| crystal | theory | remark | ΔE$_f$ [eV atom⁻¹] |
|---|---|---|---|
| (SiO$_2$)$_{0.833}$(P$_2$O$_5$)$_{0.111}$(GeO$_2$)$_{0.056}$ glass | ML-r2SCAN+rVV10 | a learned potential made the glass | -2.7 |